Neither calculated nor measured, every value below is a machine-learned model's estimate of what the named method would find. Some random noise has been added.

The short answer is that the estimated HSE06 stepwise interstitial binding energy for the complex formed when one Zr atom in an interstitial position joins a complex of one vacancy and three S on adjoining lattice sites in silicon (remark: all defects neutral) is 2.8 eV.
At the estimated HSE06 level, the pairwise binding energy for a complex of an extra Al atom between lattice sites and the Ba-on-Si substitution at nearest-neighbour separation in silicon (remark: all defects neutral) is 2.89 eV.
According to estimated HSE06, the trap binding energy (last interstitial only, all species neutral, positive if trapped) for Cr at an interstitial site bound to the dopant-decorated vacancy B4V in Si equals 2.4 eV.
The estimated HSE06 result for the pair binding energy of the Nb_i defect and one Ag atom in place of a host Si atom on neighbouring sites in Si (remark: all defects neutral) is about 2.02 eV.
Estimated binding energy (drop in energy from two distant neutral defects to one neutral pair) for a single W atom replacing Si directly beside the B-on-Si substitution in SiGe (F-43m) (estimated HSE06): about 0.3 eV.
The estimated r2SCAN number for the segregation energy (best interface site versus semiconductor bulk, negative values favour pile-up) of an extra Mo atom between lattice sites at the amorphous SiO2/SiGe3(001) interface (remark: an idealized interface; a learned potential made the glass) is -1.01 eV.
Next is Te occupying one Ge site where Au meets Ge(110) (remark: an idealized interface), where estimated r2SCAN puts the segregation energy (minimum dopant energy over interface sites minus its energy within the semiconductor) at -2.0 eV.
For the 1NN complex of Ba occupying one W site with the Mo_i defect in bulk 2H-WS2, the binding energy (cost of moving the two defects far apart, all species neutral) at the estimated HSE06 level of theory is 2.2 eV.
Here the binding energy (neutral pair relative to its separate neutral parts, positive if bound) for an interstitial Na atom and the Mn-on-Si substitution on neighbouring sites in silicon is given by estimated HSE06 as 1.9 eV.
Within the estimated HSE06 approximation, the pair binding energy (neutral charge states, negative if unbound) for P on the Zr sublattice in the first coordination shell of Fe substituting for Zr in ZrO2 takes the value about 4.9 eV.
This section concerns an extra Co atom between lattice sites as a nearest neighbour of the Na-on-Si substitution in silicon, whose neutral binding energy (referenced to the two isolated neutral defects, positive if pairing is favoured) in estimated HSE06 is 2.4 eV.
For one Al atom in an interstitial position placed at the TiN-on-Si(110) interface (remark: an idealized interface), we find the estimated r2SCAN segregation energy (dopant energy at the best interface site minus that inside the semiconductor) to be -3.08 eV.
Estimated HSE06 | Cu at a site normally held by N paired with Au occupying one N site at nearest-neighbour distance in orthorhombic Si2N2O | binding energy (cost of moving the two defects far apart, all species neutral) | 1.4 eV
Property: pair binding strength (energy by which the neutral pair lies below its separate neutral constituents); system: the first-neighbour pair formed by Na on the Si sublattice and H at an interstitial site in Si (Fd-3m); estimated HSE06 value: about 2.3 eV.
At the estimated r2SCAN+rVV10 level, the film-substrate work of separation (including relaxation, with the impurity remaining on the surface where it is more stable) for the TiN(001)/rock salt-type HfC(001) interface with B impurities at 7.0e14 cm⁻² (remark: this method has passed no lab check, and failed one on pairs that react) is about 2.06 J/m2.
The segregation energy (minimum dopant energy over interface sites minus its energy within the semiconductor) for an interface between Gd and SiGe(001) containing Mg on a host lattice site (remark: an idealized interface), according to estimated r2SCAN, is -2.4 eV.
